Source of all values: a machine-learned model estimating the named method's output, not calculations or measurements. Some random noise has been added.

At the ML-r2SCAN+rVV10 level, the interfacial work of separation for the Ir(111)/ReB2(10-10) stack with chlorine at 12.7 atoms per nm² between the layers (remark: this method has passed no lab check, and failed one on pairs that react) is 1.0 J/m².
The entry for an interface between Ca and Si(110) containing one molybdenum atom in an interstitial position (remark: an idealized interface) records the ML-r2SCAN interfacial dopant segregation energy as -2.23 eV.
For one zirconium atom in an interstitial position sitting between the Ni5Ga3 film and the Si(100) surface (remark: an idealized interface), the bulk-to-interface segregation energy expected from ML-r2SCAN is -2.1 eV.
Within the ML-r2SCAN+rVV10 approximation, the impurity-modified work of separation for Al3Sc(111) in contact with 4H-type SiC(11-20) across an interface containing a sheet density of 2.8e14 fluorine atoms per cm² (remark: this method failed its lab check) takes the value about 2.2 J/m².
